Task: estimate the ML-r2SCAN+rVV10 result for NbLi3S2Se2 (space group #35).
Answer: vibrational Helmholtz free energy at 200 K 20.7 meV per atom

Task: estimate the ML-r2SCAN result for CoMg3 (space group #194).
Answer: light transmittance τ_v of a 10 nm layer 20.7 %

Task: estimate the ML-r2SCAN result for TbKTe2 (11-23) (space group #166) (remark: 4f levels left out).
Answer: predicted forbidden gap width at the crystal surface 1.53 eV

Task: estimate the ML-r2SCAN result for Ag2YBa2 (space group #127).
Answer: ε_2 at 633 nm 10.8